Estimates, from a fitted model

Key facts about CdCl (cadmium chloride)
• ML-estimated electron effective mass m_e*: 0.350 m₀